| formula | space group | case | theory | remark | result |
|---|---|---|---|---|---|
| MgCoNiAl | F4̄3m | - | ML-r2SCAN | - | heat of formation -0.28 eV atom⁻¹ |
| KH2VO2 | Pnma | - | ML-r2SCAN | without LO-TO splitting | highest optical phonon frequency at Γ 2355 cm⁻¹ |
| monolayer ZrSe2 on TiN(100) | - | - | ML-r2SCAN+rVV10 | - | unrelaxed W_sep 1.00 J/m^2 |
| Cu2MgGeSe3S | Cm | F on S's site | ML-HSE06 | further charges may be stable | (0/1+) donor level above the valence band 0.69 eV |
| crystalline W₃Al/amorphous zirconia gate stack | - | - | ML-r2SCAN | a learned potential made the glass; this method failed a lab check | effective work function (EWF) 3.93 eV |
| C₁₂H₁₀N₁₀Zn | R3m | - | ML-r2SCAN | - | effective mass of holes 12.1 m_0 |
| (0001)-oriented BaMnC₂O₆ surface | R3̄ | from the bulk band edges | ML-r2SCAN+U | - | IP 4.18 eV |
| amorphous strontium hafnium titanium oxide (Hf/(Sr+Hf+Ti) = 0.4, Ti/(Sr+Hf+Ti) = 0.19) | - | - | ML-r2SCAN | a learned potential made the glass | εs 15.9 |
| (001)-oriented Ba₂OTe surface | P4/nmm | from the bulk band edges | ML-r2SCAN+rVV10 | - | IP 4.22 eV |
| MnRu6Al | R-3m | (10-17) surface | ML-r2SCAN | - | E_vac − EF 4.70 eV |
| amorphous Te–Se (72 at.% Te and 28 at.% Se) | - | - | ML-r2SCAN+rVV10 | a learned potential made the glass | Young's modulus (Y) 17.8 GPa |
| (112̄)-oriented Gd₆P₂OSe₃ surface | C2/m | - | ML-r2SCAN | - | E_vac − EF 2.70 eV |